Estimates from a network trained on simulations for real and hypothetical materials (not simulated directly):

Co(0001) on RhSi(001) (FeSi structure) | ML-r2SCAN+rVV10 (remark: this method failed a lab check) | ideal work of separation 3.57 J m-2
TiAl-terminated Ti3AlN(111) covered by NiAl(110) | ML-r2SCAN+rVV10 (remark: this method failed a lab check) | ideal work of separation 4.02 J m-2
NiSi2(110) covered by La(001) | ML-r2SCAN+rVV10 (remark: this method failed a lab check) | ideal work of separation 2.93 J m-2
Ag(111) on V2C(110) (ζ-Fe2N structure) | ML-r2SCAN+rVV10 (remark: this method failed a lab check) | ideal work of separation 2.54 J m-2
Sn(100) on BP(110) (zinc blende structure) | ML-r2SCAN+rVV10 (remark: this method failed a lab check) | ideal work of separation 1.22 J m-2
MoN(10−10) covered by CuZn(110) | ML-r2SCAN+rVV10 (remark: this method failed a lab check) | ideal work of separation 1.94 J m-2
MgO(110) covered by Ru(0001) | ML-r2SCAN+rVV10 (remark: this method failed a lab check) | ideal work of separation 2.16 J m-2
Cr(110) on Mo-ended SrMoO3(001) (cubic perovskite structure) | ML-r2SCAN+rVV10 (remark: this method failed a lab check) | ideal work of separation 2.79 J m-2
MoB(112) covered by Pb(001) | ML-r2SCAN+rVV10 (remark: this method failed a lab check) | ideal work of separation 1.61 J m-2
polar orthorhombic hafnia-structured ZrO2(100) covered by AgMg(110) | ML-r2SCAN+rVV10 (remark: this method failed a lab check) | ideal work of separation 1.23 J m-2
BaF2(111) covered by Ag(111) | ML-r2SCAN+rVV10 (remark: this method failed a lab check) | ideal work of separation 0.42 J m-2
Al(111) on CaTiO3(100) (orthorhombic perovskite structure) | ML-r2SCAN+rVV10 (remark: this method failed a lab check) | ideal work of separation 1.17 J m-2